Estimates, from a fitted model

For each compound: ML-estimated band-gap energy [eV]; ML-estimated static relative permittivity
MoPrSr2O6 1.04 23.4
La2AgH12 3.03 13.3
BeO0.7S0.3 6.23 8.2
CH5N2SiI3 2.60 4.76
BiI0.33Br0.67 0.16 23.6
Eu0.8In0.2CrO3 1.89 19.2
CaPt0.5Ge0.5O2 (R-3m) 2.11 11.6
CeFe0.2V1.8GdO8 2.19 12.6
Bi1.85Sb0.15Te1.7Se1.3 0.24 119
Ba2La0.1Gd0.9SbO6 4.37 20.6
BaP2O4 5.74 7.4
Si0.096Ge0.882Sn0.0209Sb0.0011 (Fd-3m, no. 227) 0.69 16.1
VCsAs2S7 1.55 10.8
BaCdGeTe4 1.26 12.1
CoBiSCl2 1.39 15.3
In0.34Ga0.66As 0.97 13.8